ML estimates for possibly hypothetical materials

We ran ML-r2SCAN with HSE06 band edges on a substitutional germanium impurity at the sulfur site in Ag2Al2TeS3 (C2) (growth conditions most conducive to defect formation) (remark: further charges may be stable) and found that its formation energy with Fermi level in mid gap is 1.92 eV.
We ran an ML model of the study of a defect (r2SCAN+rVV10, against HSE06's band edges) on interstitial H in Al2GaB9As12 (R-3m) (remark: further charges may be stable) and found that its defect's formation energy in mid-gap, under the growth that favours it is 1.61 eV.
When hydrogen at an interstitial site in AlAsO4 (aluminum orthoarsenate) (P2/c) is calculated with an ML model of the study of a defect (r2SCAN, against HSE06's band edges) (remark: further charges may be stable), the defect's formation energy in mid-gap, under the growth that favours it is 0.52 eV.
We ran ML-r2SCAN with HSE06 band edges on a substitutional gallium impurity at the phosphorus site in HgP2 (P43212) (growth conditions most conducive to defect formation) (remark: further charges may be stable) and found that its formation energy with Fermi level in mid gap is 1.26 eV.
We ran ML-r2SCAN+rVV10 with HSE06 band edges on a tin vacancy in Na2MnSnS4 (C2) (growth conditions most conducive to defect formation) (remark: further charges may be stable) and found that its formation energy with Fermi level in mid gap is 2.24 eV.
We ran an ML model of the study of a defect (r2SCAN+rVV10, against HSE06's band edges) on Nd on Hg's site in Hg2SiSe2S2 (C2) (remark: further charges may be stable) and found that its defect's formation energy in mid-gap, under the growth that favours it is 0.94 eV.
We ran ML-r2SCAN+rVV10 with HSE06 band edges on antisite sulfur on the zinc sublattice in Zn4CoS5 (I-4) (growth conditions most conducive to defect formation) (remark: further charges may be stable) and found that its formation energy with Fermi level in mid gap is 2.35 eV.
When interstitial Ge in In2O3 (Ia-3) is calculated with an ML model of the study of a defect (r2SCAN, against HSE06's band edges) (remark: further charges may be stable), the defect's formation energy in mid-gap, under the growth that favours it is -0.58 eV.
We ran an ML model of the study of a defect (r2SCAN, against HSE06's band edges) on a substitutional zirconium impurity at the yttrium site in YLa3N4 (Cm) (remark: further charges may be stable) and found that its defect's formation energy in mid-gap, under the growth that favours it is -0.82 eV.
When a substitutional boron impurity at the oxygen site in BaCaO2 (Pnma) (growth conditions most conducive to defect formation) is calculated with ML-r2SCAN with HSE06 band edges (remark: further charges may be stable), the formation energy with Fermi level in mid gap is 2.75 eV.
When a substitutional nitrogen impurity at the oxygen site in MgZn(BO3)F (P-6) (growth conditions most conducive to defect formation) is calculated with ML-r2SCAN with HSE06 band edges (remark: further charges may be stable), the formation energy with Fermi level in mid gap is 2.61 eV.
When a substitutional lithium impurity at the mercury site in HgZn3Se4 (Pmn21) is calculated with an ML model of the study of a defect (r2SCAN+rVV10, against HSE06's band edges, with one trapped carrier's self-interaction removed) (remark: further charges may be stable), the defect's formation energy in mid-gap, under the growth that favours it is -0.01 eV.
We ran ML-r2SCAN with HSE06 band edges on interstitial H in MgSn(BO3)2 (R-3) (in the growth that favours it most) (remark: further charges may be stable) and found that its formation energy with Fermi level in mid gap is 1.02 eV.
We ran ML-r2SCAN with HSE06 band edges on a substitutional sulfur impurity at the phosphorus site in RhSbP (P21/c) (growth conditions most conducive to defect formation) (remark: further charges may be stable) and found that its formation energy with Fermi level in mid gap is 0.57 eV.
When copper at an interstitial site in PtSi3As2 (P1) (growth conditions most conducive to defect formation) is calculated with ML-r2SCAN with HSE06 band edges (remark: further charges may be stable), the formation energy with Fermi level in mid gap is 1.36 eV.
We ran ML-r2SCAN with HSE06 band edges on Ni on Ag's site in AgNiSbS3 (P212121) (in the growth that favours it most) (remark: further charges may be stable) and found that its formation energy with Fermi level in mid gap is 0.36 eV.
When F on O's site in SrSO4 (Pnma) (in the growth that favours it most) is calculated with ML-r2SCAN with HSE06 band edges (remark: further charges may be stable), the formation energy with Fermi level in mid gap is 1.00 eV.
When a substitutional strontium impurity at the silver site in Ag4CdSi2S7 (Cc) (growth conditions most conducive to defect formation) is calculated with ML-r2SCAN with HSE06 band edges (remark: further charges may be stable), the formation energy with Fermi level in mid gap is 1.17 eV.
We ran ML-r2SCAN with HSE06 band edges on Ag on Cs's site in CsLa2AgSe4 (Cmcm) (in the growth that favours it most) (remark: further charges may be stable) and found that its formation energy with Fermi level in mid gap is 1.13 eV.
We ran ML-r2SCAN with HSE06 band edges on antisite selenium on the hafnium sublattice in Lu8Hf3Se18 (Cm) (growth conditions most conducive to defect formation) (remark: further charges may be stable) and found that its formation energy with Fermi level in mid gap is 1.85 eV.
When hydrogen at an interstitial site in SnO2 (tin(IV) oxide) (P42/mnm) is calculated with an ML model of the study of a defect (r2SCAN, against HSE06's band edges) (remark: further charges may be stable), the defect's formation energy in mid-gap, under the growth that favours it is -0.53 eV.
We ran ML-r2SCAN+rVV10 with HSE06 band edges on I on Cu's site in I3Cu3Sb4 (I-43d) (in the growth that favours it most) (remark: further charges may be stable) and found that its formation energy with Fermi level in mid gap is 2.35 eV.
When V on Cr's site in C12H12CrO6 (R3) (in the growth that favours it most) is calculated with ML-r2SCAN with HSE06 band edges (remark: further charges may be stable), the formation energy with Fermi level in mid gap is 1.27 eV.
When hydrogen at an interstitial site in Al2SiO5 (P-1) is calculated with an ML model of the study of a defect (r2SCAN, against HSE06's band edges) (remark: further charges may be stable), the defect's formation energy in mid-gap, under the growth that favours it is 1.95 eV.